Surrogate-model predictions for materials that may not exist:

Crystal & Space group & System & Functional & Result \\
\hline
Mn3Ta4Zn & R-3m & - & ML-r²SCAN & interband ε2 (1 eV) 28.8 \\
K8Mo6O24Th & Ibca & - & ML-r²SCAN & magnetisation 0.005 T \\
ZnGa2TiO6 & Imm2 & neutral O vacancy & ML-r²SCAN & change of the net moment by a vacancy -0.001 μB \\
CuLaP2Zn & P2 & - & ML-r²SCAN & distance to the next conduction band 0.58 eV \\
Sr6In2Zn & P-31m & - & ML-r²SCAN & lowest plasma frequency 1.67 eV \\
N4SbTa4Te & I4/mmm & - & ML-r²SCAN & absorption of a small sphere in water (700 to 1350 nm) 5.82 μm²/μm³ \\
B3La2S6Y & R-3m & - & ML-r2SCAN shifted to the HSE06 gap & onset of direct absorption at 10 per μm 2.89 eV \\
CuMg30FeO32 & P4/mmm & - & ML-r2SCAN+U shifted to the HSE06 gap & direct absorption at 589 nm 0.0 per μm \\
I41md TaP(001) on Fd-3m NdPt2(111) & - & - & ML-r2SCAN+rVV10 & contact potential 0.52 eV \\
Cl4HNaOSn & P21/c & - & ML-r2SCAN+rVV10 & universal anisotropy index 0.88 \\
Be4C5MoW2 & P-4 & - & ML-r²SCAN & universal anisotropy index 0.094 \\
CrInLuO6 & P42nm & - & ML-r2SCAN+U & distance to the next valence band of its spin 0.038 eV \\